the amorphous CaTiO3/Ge heterojunction was studied in ML-r²SCAN with hybrid band edges (remark: a learned potential made the glass; this method failed a lab check), where its conduction band offset Ec(CaTiO3) − Ec(Ge) equals 2.13 eV.

the SiO4S (110) surface (space group Pna2_1, No. 33) was studied in ML-r²SCAN+rVV10, where its ionisation energy equals 7.45 eV.

A dilute Mo solute in Mn (space group Im-3m) was studied in ML-r2SCAN, where its solution energy E_sol (elemental solute reference) equals 0.21 eV.

Within ML-r²SCAN+rVV10, the C11H9Cl2N3O5 (100) surface (space group P-1, No. 2) is found to have an ionisation energy of 5.93 eV.

the Zn3YCa (001) surface (space group Cmcm, No. 63) was studied in ML-r2SCAN, where its surface energy σ equals 0.99 J m-2.

Within ML-r²SCAN+rVV10, Ga3Cl7 (space group Pna2_1, No. 33) is found to have a shear modulus G of 6.6 GPa.

Within ML-r²SCAN with HSE06 band edges, the H_i defect in HgSeS2 (space group Imm2, No. 44) (in the growth regime where the defect forms most readily) (remark: further charges may be stable) is found to have an E_form (EF at midgap) of 0.99 eV.

Within ML-r2SCAN, NbYBa2O6 (space group Fm-3m, No. 225) is found to have a formation energy from the elements of -3.40 eV per atom.